Estimated by a model fitted to DFT

formula, method, work of separation [J/m²]
Fm-3m Cs2TeBr6(111) with a P-3m1 AgScSe2(0001) overlayer, estimated r²SCAN+rVV10, 0.6